Machine-learning estimates for real and hypothetical materials (not simulated directly):

ML-r²SCAN+rVV10 predicts that Os(0001) in contact with V-terminated V3Si(001) (A15 type) (remark: this method failed a lab check) has an interfacial work of separation of 5.20 J/m^2.
ML-HSE06 + spin-orbit coupling predicts that the junction between InAs0.5P0.3125Sb0.1875 and InP0.625As0.375, (001) orientation, at the in-plane lattice constant of GaSb (remark: this method failed a lab check) has a conduction band offset E_c(InAs0.375P0.625) − E_c(InAs0.5P0.3125Sb0.1875) of 0.13 eV.
ML-DFT (r2SCAN) predicts that tetragonal La5Au (P4/mmm, no. 123) has a formation energy from the elements of -0.27 eV per atom.
ML-DFT (r2SCAN) gives yttrium dissolved at low concentration in bcc W a solution energy relative to the elemental solute of 2.49 eV.
ML-DFT (r2SCAN) gives amorphous 44.9Al2O3-37.7TiO2-17.4SiO2 (mol%) (remark: a learned potential made the glass) a ΔE_f of -3.08 eV per atom.
ML-DFT (r2SCAN) predicts that neutral Va_{Rb} in hexagonal RbNbO2 (P63/mmc, no. 194) (Rb-rich) has an E_form of 0.82 eV.
ML-HSE06 + spin-orbit coupling gives Ge0.875Sn0.125/Si0.875Ge0.125 on Ge(001) (remark: this method failed a lab check) a valence band offset E_v(Ge0.875Sn0.125) − E_v(Si0.875Ge0.125) of 0.71 eV.
ML-hybrid DFT (HSE06) gives Ca2GaTaO6 (P21/c) a clamped-ion dielectric permittivity ε(∞) of 3.97.
ML-r²SCAN+rVV10 with HSE06 band edges predicts that cubic Lu2O3(110) with a tetragonal Bi2O2Te(103) overlayer has a valence band offset E_v(Bi2O2Te) − E_v(Lu2O3) of 2.35 eV.
ML-DFT (r2SCAN) gives hexagonal SrLaEu2YPd (P63/mmc, no. 194) a room-temperature resistivity of 88 μΩ cm.
ML-DFT (r2SCAN) gives Mg2Ga4Pd3Ru2 (P-3m1) a room-temperature resistivity of 16.1 μΩ cm.
ML-r²SCAN with HSE06 band edges predicts that V3Si on H-terminated diamond(111) (remark: this method failed a lab check) has a Schottky barrier Φ_n of 4.75 eV.
ML-DFT (r2SCAN) predicts that hexagonal Ta2MoNi3 (P63/mmc, no. 194) has a compression modulus of 248 GPa.
ML-DFT (r2SCAN) gives Fe2Si (P-3m1) an average linear thermal expansivity at T = 300 K of 10.0 ppm/°C.
ML-DFT (r2SCAN) gives amorphous SiO2/HfO2 with a mixed-oxide dipole layer (50% Nd, 50% Sr) (remark: a learned potential made the glass; this method failed a lab check; the HfO2 is largely crystalline) a change in threshold voltage of -0.931 V.
ML-r²SCAN+rVV10 predicts that the (010) surface of InAsTe3 (P21/c) has a surface formation energy of 0.21 J/m^2.
ML-r²SCAN+D3 gives a-Ge18Si6Se76 (remark: a learned potential made the glass) an estimated bandgap energy with band tails omitted of 1.81 eV.
ML-DFT (r2SCAN) gives AsSeS (C2/m) an estimated energy band gap of 0.48 eV.
ML-DFT (PBEsol) predicts that the (11-22) surface of AgPd5 (P6/mmm) has a surface formation energy of 1.65 J/m^2.
ML-DFT (r2SCAN) predicts that orthorhombic AgSrAs (Pnma, no. 62) has an effective hole mass of 0.220 m₀.
ML-r²SCAN+rVV10 with HSE06 band edges gives Hf(0001) in contact with ZnWO4(010) (wolframite type) a Schottky barrier Φ_n of 0.42 eV.
ML-r²SCAN+rVV10 with HSE06 band edges predicts that monolayer WSi2N4 on Co(0001) (remark: this method failed a lab check) has a Schottky barrier Φ_n of 1.01 eV.
ML-r²SCAN+rVV10 predicts that amorphous Ni63Al37 oxide (remark: a learned potential made the glass) has a density of 4.51 g cm⁻³.
ML-HSEsol predicts that Zn2SiS4 (C2) (remark: without LO-TO splitting) has a highest optical phonon frequency at Γ of 552 cm⁻¹.
ML-hybrid DFT (HSE06) gives LaMnS3 (Pnma) an estimated energy band gap of 0.08 eV.
ML-r²SCAN+rVV10 with HSE06 band edges predicts that As_{Sr} in monoclinic SrAs2S4 (Cc, no. 9) (remark: further charges may be stable) has a trap level E_t − E_v (0/-1) of 1.38 eV.
ML-DFT (r2SCAN) predicts that monoclinic LiHf4Nb6Pb4N8 (P2/m, no. 10) has a compression modulus of 100 GPa.
ML-r²SCAN+rVV10 gives cubic Rb2PbCl6(110) covered by rhombohedral Bi(01-12) (remark: this method failed a lab check) an interfacial work of separation of 0.54 J/m^2.
ML-r²SCAN+rVV10 predicts that tetragonal Rb2ZnSnSe4 (I-42m, no. 121) (temperature: 300) has a Tr(κ_L)/3 of the isotopically pure material at 300 K (BTE, r2SCAN functional) of 1.65 W/mK.
ML-DFT (r2SCAN) predicts that neutral Va_{Rb} in monoclinic Rb5SnP3 (P21/c, no. 14) (Rb-rich) has an E_form of 1.50 eV.
ML-HSE06 + spin-orbit coupling predicts that the junction between In0.75Ga0.25As0.1875P0.8125 and Hg0.1875Zn0.375Mg0.4375S0.4375Se0.5625, (110) orientation, at the in-plane lattice constant of GaAs (remark: this method failed a lab check) has a conduction band offset E_c(Hg0.1875Zn0.375Mg0.4375S0.4375Se0.5625) − E_c(In0.75Ga0.25As0.1875P0.8125) of -0.03 eV.
ML-DFT (r2SCAN) predicts that trigonal Ni3O2 (0001) (P-3m1, no. 164) has a H adsorption energy (r2SCAN) of -0.71 eV.